Estimated by a model fitted to DFT

Calculations on rhenium on the lanthanum site next to a chromium interstitial in hexagonal La2O3 (P-3m1) with ML-predicted HSE06 (remark: shallow levels aren't counted) yield a distance of the -3/-4 level below the conduction band of 0.09 eV. Calculations on Ga in place of one Si atom paired with a Cu atom at an interstitial site in 3C-SiC (F-43m) with ML-estimated HSE06 yield a binding energy (positive if they attract) (Ga_Si(-1) + Cu_i(+1) → Ga_Si–Cu_i(0)) of 0.79 eV. With estimated HSE06, we obtain for Si at a site normally held by Hf next to one Co atom in an interstitial position in Hf0.5Zr0.5O2 in hafnia's polar orthorhombic form, with Hf and Zr in alternate (001) planes (remark: shallow levels aren't counted) a +3/+2 thermodynamic level below the CBM of 3.86 eV. Calculations on the Te_As-Cu_i pair in zinc-blende GaAs with estimated HSE06 yield a binding energy (positive if they attract) (Fermi level at the valence band's top) of -0.26 eV. Calculations on Be in place of one Ge atom beside Be on the Ge site in rutile GeO2 with estimated HSE06 yield a binding energy (positive if they attract) (between neutral defects) of 1.56 eV. With ML-predicted HSE06, we obtain for substitutional N on the O site next to N at a site normally held by O in monoclinic HfO2 a complex binding energy, N_O(-1) + N_O(+2) → N_O–N_O(+1) of 2.34 eV. Calculations on the Mo interstitial in charge state +1 in fluorite CaF2 with estimated r2SCAN yield a migration barrier of 1.66 eV. With ML-predicted HSE06, we obtain for Al replacing a Ti atom next to substitutional Be on the Ti sublattice in rutile (TiO2) a binding energy (positive if they attract) (Fermi level at the host's own trapped hole's level) of 0.62 eV. With surrogate HSE06, we obtain for Be on W's site next to N on S's site in bulk 2H-WS2 a complex binding energy, Be_W(0) + N_S(0) → Be_W–N_S(0) of 0.19 eV. With estimated HSE06, we obtain for the Al_In substitutional defect directly beside a single Sn atom replacing In in crystalline InGaZnO4, with Ga and Zn ordered in rows a pair binding energy (Al_In(0) + Sn_In(+1) → Al_In–Sn_In(+1)) of -0.05 eV. With ML-estimated r2SCAN, we obtain for N_i^-3 in Ga2O3 (β-phase) an activation energy for migration of 1.41 eV. Calculations on the V_P-Ni_i complex in zinc-blende InP with ML-HSE06 (remark: shallow levels aren't counted) yield a 0/-1 level, VBM-referenced of 1.03 eV. With ML-predicted HSE06, we obtain for a complex of Ga in place of one C atom and substitutional Ga on the C sublattice in diamond a binding energy of the neutral pair of 2.65 eV. With ML-predicted HSE06, we obtain for C occupying one Al site and Be on the Al sublattice side by side in α-Al2O3 (remark: shallow levels aren't counted) a ε(+3/+2) referenced to the valence band edge of 0.04 eV. Calculations on a Zn atom at an interstitial site beside an extra, interstitial Zn atom in wurtzite ZnO (P63mc) with ML-HSE06 yield a binding energy (positive if they attract) (between neutral defects) of -0.53 eV. With estimated HSE06, we obtain for La at a site normally held by Ga immediately neighbouring the N interstitial in zinc-blende GaSb (remark: shallow levels aren't counted) a transition level for +1/-1 relative to the VBM of 0.2 eV. With surrogate HSE06, we obtain for Ge replacing a Ga atom next to Mn in place of one Ga atom in wurtzite GaN (remark: shallow levels aren't counted) a transition level for +1/0 relative to the VBM of 1.17 eV. Calculations on a complex of Sc replacing a Cd atom and the Cd vacancy in zinc-blende CdTe with ML-predicted HSE06 yield a fixed-charge binding energy (q = +1) of 0.2 eV. With ML-HSE06, we obtain for the O_As-Si_As complex in In0.5Ga0.5As, with In and Ga in alternate (001) planes (the real alloy is mostly random) a neutral complex dissociation energy of 0.95 eV. With ML-HSE06, we obtain for Li occupying one Al site as a nearest neighbour of Te on the As sublattice in zinc-blende AlAs a binding energy for all-neutral constituents of 2.61 eV. With surrogate HSE06, we obtain for the nearest-neighbour pair of the C interstitial and substitutional O on the N site in 2H-AlN an equilibrium binding energy at mid-gap of 0.7 eV. Calculations on Ge on Zn's site next to In on Zn's site in zinc-blende ZnSe (F-43m) with surrogate HSE06 yield a binding energy with the Fermi level at the conduction band's bottom of 0.19 eV. Calculations on Cu at an interstitial site directly beside C at a site normally held by Si in HfSiO4 (I41/amd) with ML-predicted HSE06 (remark: shallow levels aren't counted) yield a transition level for -1/-2 relative to the VBM of 6.49 eV. Calculations on interstitially diffusing Ga [-1] in Y2O3 (Ia-3) (bixbyite) with surrogate HSE06 yield an activation energy for migration of 1.08 eV. Calculations on N at an O site beside a La_Sn substitution in cassiterite (SnO2) with surrogate HSE06 yield a binding energy (positive if they attract) (La_Sn(-1) + N_O(+4) → La_Sn–N_O(+3)) of 2.25 eV. Calculations on a nearest-neighbor pair of silicon substituting for nitrogen and a P_N substitution in h-BN with ML-HSE06 (remark: shallow levels aren't counted) yield a transition level above valence band (+3/+2) of 0.07 eV. Calculations on a nearest-neighbor pair of substitutional Ca on the Si sublattice and Al replacing a Si atom in low quartz (SiO2) with ML-HSE06 yield a defect-pair binding energy for Al_Si(0) + Ca_Si(+1) → Al_Si–Ca_Si(+1) of 1.79 eV. With ML-estimated HSE06, we obtain for a nearest-neighbor pair of a C atom at an interstitial site and P at a Si site in diamond cubic Si (remark: shallow levels aren't counted) a E_C − ε(0/-1) of 0.25 eV. With ML-predicted HSE06, we obtain for a Cl_O substitution paired with substitutional N on the O sublattice in rock-salt MgO a binding energy for E_F pinned at mid-gap of 0.48 eV. Calculations on I_Ni–V_Ni pair in Ni (Fm-3m) (fcc) with ML-r2SCAN yield a migration barrier of 1.37 eV. With estimated r2SCAN, we obtain for substitutional C on the O sublattice diffusing with a O vacancy in the -2 charge state in Sc2O3 (bixbyite) a long-range migration barrier of 3.45 eV. With surrogate HSE06, we obtain for Cr in interstitial configuration carrying total charge +3 in zinc-blende BAs a migration barrier of 2.53 eV.